| formula | space group | method | estimated band gap [eV] |
|---|---|---|---|
| Ba5Sc5Te5P4 | I4/mmm | ML-hybrid DFT (HSE06) | 0.0 |
| Gd4O4Se3 | Amm2 | ML-hybrid DFT (HSE06) | 2.0 |
| CaMg2S3 | P-3m1 | ML-DD-r2SCANH with spin-orbit coupling | 4.5 |
| Ba2Li2UTe5 | C2/m | ML-hybrid DFT (HSE06) | 1.6 |